Tl<sub>2</sub>Pb<sub>4</sub>O<sub>7</sub> (P-1) by ML-HSE06 hybrid DFT -> predicted smallest direct band-gap energy E<sub>g</sub>,dir 2.6 eV